Estimates, from a fitted model

# ML-estimated electrical resistivity [μΩ·cm]; ML-estimated formation enthalpy [eV atom⁻¹]
Ir2CSe | 88, 0.05
NbGeNi [Pnma] | 120, -0.52
La2.7Y0.3FeO0.87 | 224, -1.1
GaB5Y11Pt3 | 115, -0.72
EuAgAl3 | 28.4, -0.37
Fe3PdSb8 | 138, -0.15
BaAs2Os2 | 97, -0.45
Mn2GaB2 | 451, -0.35